formula	theory	remark	electron barrier from the first layer into the second [eV]
InSb/In0.5Al0.5As0.4375P0.5625 on InP(001)	ML-HSE06 + SOC	this method failed a lab check	0.37